Machine-learning estimates, not calculations

{"compound": "monoclinic HfO2", "space_group": "P21/c", "system": "N on O's site next to P on Hf's site", "method": "ML-predicted DFT-HSE06", "binding energy for N(O)³⁺ + P(Hf)⁺ ⇌ (N(O)–P(Hf))⁴⁺ (energy released on pairing) [eV]": 1.66}
{"compound": "4H-silicon carbide", "system": "N–Cl defect pair (N(C)–Cl(C))", "method": "ML-estimated DFT-HSE06", "binding energy for Cl(C)²⁺ + N(C)⁺ ⇌ (Cl(C)–N(C))³⁺ (energy released on pairing) [eV]": -0.68}